Machine-learning estimates for materials that may not exist.

Within ML-r2SCAN+rVV10, an In (101)/Al-terminated 211 MAX-type V₂AlC (0001) stack (remark: this method failed a lab check) is found to have a work of separation of 1.59 J/m².

Within ML-r2SCAN+rVV10, Cu(111) on Al-ended Ti3AlC2(0001) (312 MAX structure) (remark: this method failed a lab check) is found to have a work of separation of 3.32 J/m².